Surrogate-model predictions for materials that may not exist

When the CuMnB₄ (001) surface [#51] is calculated with ML-RPBE, the adsorption energy of O by RPBE is -0.10 eV. When the (010) surface of BiCrTa2O8 [Imm2] is calculated with ML-RPBE, the adsorption energy of H by RPBE is -0.35 eV.